1. B2N18O4F12 in #14, Ga_i defect: an ML model of the study of a defect (r2SCAN+rVV10, against HSE06's band edges) (remark: further charges may be stable) defect formation enthalpy at mid-gap E_F under the growth conditions most favourable to the defect 4.2 eV
2. glassy Ge23As21Sb34S22 (at.%): an ML model of a learned potential mass density ρ_m 4.9 g/cm³